Machine-learning estimates, not calculations

- NbSe3(001)/Ac(111) junction: surrogate r2SCAN+rVV10 ideal work of separation 2.08 J m⁻²
- Pnnm CrB4(001) on P63mc ZnO(10-10): surrogate r2SCAN+rVV10 (remark: this method failed a lab check: work of separation) ideal work of separation 2.16 J m⁻²
- Nb(110)/Gd2BiO2(001) junction: surrogate r2SCAN+rVV10 ideal work of separation 2.86 J m⁻²
- MgAu(100)/NbP(103) junction: surrogate r2SCAN+rVV10 ideal work of separation 2.21 J m⁻²
- P-4m2 HgCdTe2(112) [zincblende (110)] on Fm-3m CeO2(111): surrogate r2SCAN+rVV10 ideal work of separation 0.33 J m⁻²
- Pb(100)/LiCoO2(10-14) junction: surrogate r2SCAN+rVV10 (remark: this method failed a lab check: work of separation) ideal work of separation 0.76 J m⁻²
- Fm-3m Ir(100) on P-6m2 ZrTe(10-10): surrogate r2SCAN+rVV10 ideal work of separation 2.41 J m⁻²
- Cu3Sn(001)/BaZnOS(010) junction: surrogate r2SCAN+rVV10 (remark: this method failed a lab check: work of separation) ideal work of separation 0.56 J m⁻²
- AuBr(001)/tetragonal GeO2(101) junction: surrogate r2SCAN+rVV10 ideal work of separation 0.24 J m⁻²
- Pm-3m Ti3AlC(100) on P63/mmc Zr(0001): surrogate r2SCAN+rVV10 ideal work of separation 3.86 J m⁻²
- Nb2GaC(0001)/ScB2(10-11) junction: surrogate r2SCAN+rVV10 ideal work of separation 4.13 J m⁻²
- K2Se(111)/HgF2(111) junction: surrogate r2SCAN+rVV10 ideal work of separation 0.7 J m⁻²
- I41/a ZrGeO4(112) on Fm-3m KBr(100): surrogate r2SCAN+rVV10 ideal work of separation 0.45 J m⁻²
- Im-3m Mo(111) on F-43m GaAs(111)B: surrogate r2SCAN+rVV10 (remark: this method failed a lab check: work of separation) ideal work of separation 3.26 J m⁻²
- hexagonal C(0001)/ThGe(100) junction: surrogate r2SCAN+rVV10 ideal work of separation 0.41 J m⁻²
- Pm-3m MgAu(100) on Im-3m Na(111): surrogate r2SCAN+rVV10 ideal work of separation 1.56 J m⁻²
- K(110)/NaLuS2(10-14) junction: surrogate r2SCAN+rVV10 (remark: this method failed a lab check: work of separation) ideal work of separation 0.39 J m⁻²
- Ag2F(10-10)/NbBO4(100) junction: surrogate r2SCAN+rVV10 (remark: this method failed a lab check: work of separation) ideal work of separation 1.82 J m⁻²
- Na(110)/YSb(100) junction: surrogate r2SCAN+rVV10 ideal work of separation 0.65 J m⁻²
- ThNi2(0001)/c-BN(110) junction: surrogate r2SCAN+rVV10 (remark: this method failed a lab check: work of separation) ideal work of separation 1.93 J m⁻²
- V(110)/fluorite-structured CdF2(110) interface: surrogate r2SCAN+rVV10 (remark: this method failed a lab check: a work of adhesion's change between two substrates) ideal work of separation 2.8 J m⁻²
- Fd-3m LaRh2(100) on Fm-3m ZrC(100): surrogate r2SCAN+rVV10 ideal work of separation 2.49 J m⁻²
- VTc(111)/ZrSiSe(001) junction: surrogate r2SCAN+rVV10 ideal work of separation 2.05 J m⁻²
- LiGa(111)/Tl2PtCl6(111) junction: surrogate r2SCAN+rVV10 (remark: this method failed a lab check: work of separation) ideal work of separation 1.39 J m⁻²
- Mo2N(001)/Ta2C(01-11) junction: surrogate r2SCAN+rVV10 ideal work of separation 4.23 J m⁻²
- C2/c Cu6Sn5(001) on C2/m TaAs2(20-1): surrogate r2SCAN+rVV10 ideal work of separation 1.74 J m⁻²
- V(110) on LaInO3(001) (orthorhombic perovskite structure): surrogate r2SCAN+rVV10 (remark: this method failed a lab check: a work of adhesion's change between two substrates) ideal work of separation 3.95 J m⁻²
- ZrGe(110)/PtSb(10-10) junction: surrogate r2SCAN+rVV10 ideal work of separation 1.93 J m⁻²
- Ti8Se3(001)/Fe3Si(110) junction: surrogate r2SCAN+rVV10 ideal work of separation 3.15 J m⁻²
- Gd2Ti2O7(100)/PtS(101) junction: surrogate r2SCAN+rVV10 ideal work of separation 1.4 J m⁻²
- IrGe4(10-10)/Mo2N(100) junction: surrogate r2SCAN+rVV10 ideal work of separation 2.63 J m⁻²
- hexagonal La(0001)/CoGa(110) junction: surrogate r2SCAN+rVV10 ideal work of separation 2.8 J m⁻²